# Surrogate-model predictions for materials that may not exist

Q: What does ML-DFT-r2SCAN give for BaAg2TiS4 (barium silver titanium sulfide) (I222)?
A: The maximum piezoelectric strain constant in shear is 14.7 pC/N.

Q: What does ML-DFT-r2SCAN give for La2GaAl2Ge (lanthanum gallium aluminum germanide) (P-6m2)?
A: The imaginary part of the relative permittivity at 633 nm is 16.7.

Task: estimate the ML-r2SCAN+rVV10 shifted to the HSE06 gap result for Cs3TlW2S8 (Pc).
Answer: maximum theoretical PV efficiency for a 0.5-micrometer-thick absorber (direct absorption only) 5.9 %

Task: estimate the ML-r2SCAN+rVV10 result for KZn4AsP2 (R-3m).
Answer: vibrational free energy F_vib at T = 298 K -30 meV/atom

Q: What does ML-r2SCAN and HSE06 give for CaO2 (calcium oxide) (P1)?
A: The normal-incidence reflectance below the band gap is 0.069.

Q: What does ML-DFT-r2SCAN give for the Ca-Mg-Pt compound Ca2Mg3Pt2 (R-3m)?
A: The imaginary part of the interband dielectric function at 1 eV is 33.8.

Q: What does ML-r2SCAN shifted to the HSE06 gap give for Hf2N2Te (I4/mmm)?
A: The refractive index n in the crystallographic c direction at λ = 589 nm is 3.06.

Q: What does ML-r2SCAN+U+rVV10 shifted to the HSE06 gap give for BaCa3MnPb2I14 (P21/m)?
A: The predicted absorption onset relative to the band gap is 0.209 eV.

Task: estimate the ML-DFT-r2SCAN result for CaSc2TiS6 (calcium scandium titanium sulfide) (R3).
Answer: Debye sound velocity vD 3.72 km s⁻¹

Task: estimate the ML-r2SCAN+U result for Cu2Sr6Pb5W3O24 (C2/m).
Answer: largest atomic magnetic moment 0.68 Bohr magnetons

Q: What does ML-DFT-r2SCAN give for CeFeCoC2 (P6/mmm)?
A: The elastic constant C13 is 93 GPa.

Q: What does ML-DFT-r2SCAN give for the Hf-Nb-Cu compound HfNbCu4 (F-43m)?
A: The SOC-corrected formation energy is -0.09 eV per atom.

Task: estimate the ML-r2SCAN+rVV10 result for BaBeI4 (barium beryllium iodide) (P-62m).
Answer: SOC-corrected formation energy -1.32 eV per atom

Q: What does ML-r2SCAN+U give for Cu2NiPbO4 (copper nickel lead oxide) (P2/m) (at a temperature of 300 K)?
A: The phonon frequency below which 50% of the heat is carried is 43.6 cm-1.

Q: What does ML-DFT-r2SCAN give for the Sr-Mg-Ni compound Sr3MgNi8 (R3m)?
A: The total DOS at the Fermi energy is 0.73 per eV per atom.

Q: What does ML-r2SCAN+rVV10 give for W(110) on V2C(111) (ζ-Fe2N structure) (remark: this method failed a lab check)?
A: The wetting angle is 79 degrees.

Q: What does ML-DFT-r2SCAN give for the Al-Sr-In compound AlSr2In4 (Immm)?
A: The lightness (L*) is 81.9.

Task: estimate the ML-DFT-r2SCAN result for LaAgSbO (P4/nmm).
Answer: Debye sound velocity vD 2.29 km s⁻¹

Task: estimate the ML-DFT-r2SCAN result for La8Au2Si (P4/m).
Answer: elastic constant C66 17.4 GPa

Q: What does ML-r2SCAN+rVV10 give for SrBr2 (P4/n)?
A: The elastic constant C11 is 46 GPa.

Q: What does ML-r2SCAN+rVV10 give for La4Y2OsI10 (lanthanum yttrium osmium iodide) (P2)?
A: The vibrational free energy F_vib at T = 50 K is 14.5 meV/atom.

Task: estimate the ML-DFT-r2SCAN result for Li10B14O25F2 (F23).
Answer: unsigned hydrostatic piezo coefficient dh 0.00 pC/N

Task: estimate the ML-r2SCAN+rVV10 result for GeInS (Pnma).
Answer: vibrational free energy F_vib at T = 100 K 26.5 meV/atom

Task: estimate the ML-r2SCAN+rVV10 result for Mg3Al6Zn3Te13S2 (P-1) (at a temperature of 300 K).
Answer: constant-volume heat capacity 1.30 MJ/(m³ K)

Q: What does ML-r2SCAN+rVV10 give for the Be-Tl-Bi compound Be3Tl2Bi3 (C2/m)?
A: The vl is 2.27 km s⁻¹.

Q: What does ML-DFT-r2SCAN give for Ca2MoN3 (P-1)?
A: The normal-incidence reflectance below the band gap is 0.185.

Task: estimate the ML-r2SCAN+rVV10 and r2SCAN result for Ca2As2Se6 (R-3).
Answer: vibrational frequency with the highest IR intensity 256 cm-1

Task: estimate the ML-DFT-HSE06 result for NdNO3 (Pnma).
Answer: theoretical density 5.44 g/cm³

Q: What does ML-r2SCAN+rVV10 give for Sr6In6Sb3P11 (P2/c)?
A: The highest Γ-point LO phonon wavenumber is 351 cm-1.

Task: estimate the ML-r2SCAN+rVV10 result for RbHoS2 (rubidium holmium sulfide) (R-3m) (at a temperature of 300 K).
Answer: median mean free path (MFP) of heat-conducting phonons 26.0 nm

Task: estimate the ML-r2SCAN with HSE06 band edges result for V_Mg in MgSc2Zr4O12 (magnesium scandium zirconium oxide) (P-1) (Δμ at the growth limit of lowest defect ΔHf) (remark: further charges may be stable).
Answer: energy of formation for net charge 0 with the electron chemical potential at the VBM 4.20 eV

Q: What does ML-DFT-r2SCAN give for ordered Mg0.5Zn0.5S (Pmn21)?
A: The elastic constant C13 is 48 GPa.